Machine-learning estimates, not calculations

film of TiW(110) [bcc (110)] on AuZn(110) / estimated r2SCAN+rVV10 / work of separation: 3.9 J/m²
film of ScAlN2(110) [wurtzite (10-10)] on AlInAs2(112) [zincblende (110)] / estimated r2SCAN+rVV10 / work of separation: 1.39 J/m²
film of cubic NbN(100) on Hf3AlN(010) / estimated r2SCAN+rVV10 / work of separation: 3.33 J/m²
interface between Ba(110) and lithium niobate-structured LiTaO3(11−20) / estimated r2SCAN+rVV10 (remark: this method failed a lab check: a work of adhesion's change between two substrates) / work of separation: 1.36 J/m²